Learned estimates of DFT results (not calculations)

Task: estimate the ML-DFT-r2SCAN result for a (31-1) slab of Ni2Ti3O8 (space group C2/m).
Answer: scalar surface stress ½ Tr f (positive if tensile) 0.80 N/m

Task: estimate the ML-DFT-r2SCAN result for a (10-1) slab of K2RbCr(CN)6 (space group P2_1/c).
Answer: scalar surface stress ½ Tr f (positive if tensile) -0.03 N/m

Task: estimate the ML-DFT-r2SCAN result for the (111) surface of Mo3Rh (space group Pm-3n).
Answer: scalar surface stress ½ Tr f (positive if tensile) 1.73 N/m

Task: estimate the ML-DFT-r2SCAN result for the (10-10) surface of MnZn (space group P63/mmc).
Answer: scalar surface stress ½ Tr f (positive if tensile) 1.37 N/m

Task: estimate the ML-DFT-r2SCAN result for a (21-30) slab of InN (indium(III) nitride) (space group P6_3mc).
Answer: scalar surface stress ½ Tr f (positive if tensile) -0.48 N/m

Task: estimate the ML-DFT-r2SCAN result for a (10-1) slab of Fe6Zn2Ga (space group C2/m).
Answer: scalar surface stress ½ Tr f (positive if tensile) 2.22 N/m

Q: What does ML-DFT-r2SCAN give for the (001) surface of AgCu2GeSe4 (space group I-42m)?
A: The scalar surface stress ½ Tr f (positive if tensile) is 0.20 N/m.

Task: estimate the ML-DFT-r2SCAN result for the (112) surface of ThIn4Si3Mo3 (space group I4/mmm).
Answer: scalar surface stress ½ Tr f (positive if tensile) 1.69 N/m

Task: estimate the ML-DFT-r2SCAN result for a (213) slab of Li3FeN2 (lithium iron nitride) (space group I-42d).
Answer: scalar surface stress ½ Tr f (positive if tensile) 1.07 N/m

Q: What does ML-DFT-r2SCAN give for a (01-12) slab of Fe2Co3Sb (space group P-3m1)?
A: The scalar surface stress ½ Tr f (positive if tensile) is 2.85 N/m.

Q: What does ML-DFT-r2SCAN give for a (10-11) slab of Mn2O3 (manganese sesquioxide) (space group R-3)?
A: The scalar surface stress ½ Tr f (positive if tensile) is -0.16 N/m.

Q: What does ML-DFT-r2SCAN give for a (010) slab of Sr2RhPdSn4 (space group Amm2)?
A: The scalar surface stress ½ Tr f (positive if tensile) is 0.80 N/m.

Task: estimate the ML-DFT-r2SCAN result for a (100) slab of MnMg3O4 (space group Pm-3n).
Answer: scalar surface stress ½ Tr f (positive if tensile) 3.47 N/m

Q: What does ML-DFT-r2SCAN give for the (001) surface of WRh2 (space group Pnma)?
A: The scalar surface stress ½ Tr f (positive if tensile) is 3.15 N/m.

Q: What does ML-DFT-r2SCAN give for a (10-12) slab of Zr2NbC3 (space group P-3m1)?
A: The scalar surface stress ½ Tr f (positive if tensile) is 3.08 N/m.

Q: What does ML-DFT-r2SCAN give for the (110) surface of TiC (space group F-43m)?
A: The scalar surface stress ½ Tr f (positive if tensile) is 0.91 N/m.

Q: What does ML-DFT-r2SCAN give for the (100) surface of Au2NiP3 (space group P-4m2)?
A: The scalar surface stress ½ Tr f (positive if tensile) is 0.57 N/m.

Task: estimate the ML-r2SCAN+rVV10 result for a (114) slab of Cd3Hg2Se5 (space group I-4m2).
Answer: scalar surface stress ½ Tr f (positive if tensile) 0.33 N/m

Task: estimate the ML-r2SCAN+U result for the (001) surface of InMoO4 (space group P21/c).
Answer: scalar surface stress ½ Tr f (positive if tensile) 0.30 N/m

Q: What does ML-r2SCAN+U give for a (10-14) slab of CrBS3 (space group R-3c)?
A: The scalar surface stress ½ Tr f (positive if tensile) is 0.53 N/m.

Task: estimate the ML-r2SCAN+rVV10 result for the (001) surface of MgCd4S5 (space group I-4m2).
Answer: scalar surface stress ½ Tr f (positive if tensile) -0.20 N/m

Task: estimate the ML-DFT-r2SCAN result for a (100) slab of Ba3HfZr2O9 (space group Pnma).
Answer: scalar surface stress ½ Tr f (positive if tensile) 0.83 N/m

Q: What does ML-DFT-r2SCAN give for the (100) surface of EuN2Sn2 (space group C2/m)?
A: The scalar surface stress ½ Tr f (positive if tensile) is 0.34 N/m.

Q: What does ML-DFT-r2SCAN give for the (0001) surface of CaRh2O4 (space group P-6m2)?
A: The scalar surface stress ½ Tr f (positive if tensile) is -1.01 N/m.

Task: estimate the ML-DFT-r2SCAN result for a (101) slab of Sm(TeO3)Cl (space group Pnma).
Answer: scalar surface stress ½ Tr f (positive if tensile) 0.61 N/m

Q: What does ML-DFT-r2SCAN give for a (110) slab of CuTi2O4 (space group I4_1/amd)?
A: The scalar surface stress ½ Tr f (positive if tensile) is 0.95 N/m.

Q: What does ML-DFT-r2SCAN give for the (01-12) surface of MnRaS2 (space group R-3m)?
A: The scalar surface stress ½ Tr f (positive if tensile) is 0.46 N/m.

Task: estimate the ML-DFT-r2SCAN result for a (100) slab of MgAsSe (space group Pbca).
Answer: scalar surface stress ½ Tr f (positive if tensile) 0.27 N/m

Task: estimate the ML-r2SCAN+U result for the (01-1) surface of CsTi10O20 (space group P-1).
Answer: scalar surface stress ½ Tr f (positive if tensile) 0.64 N/m

Q: What does ML-r2SCAN+rVV10 give for a (20-3) slab of Sb6SiSe3S2 (space group C2/m)?
A: The scalar surface stress ½ Tr f (positive if tensile) is 0.29 N/m.

Task: estimate the ML-DFT-r2SCAN result for a (011) slab of Gd2Ge2O7 (gadolinium pyrogermanate) (space group P2_1/m).
Answer: scalar surface stress ½ Tr f (positive if tensile) 0.15 N/m

Q: What does ML-DFT-r2SCAN give for a (001) slab of Mg2Ti8N11 (space group P-1)?
A: The scalar surface stress ½ Tr f (positive if tensile) is 1.29 N/m.